Learned estimates of DFT results for real and hypothetical materials (not calculations).

With ML-DFT (r2SCAN), we obtain for CdBe3S4 (P222) a highest infrared intensity among the vibrational modes of 1047 km/mol.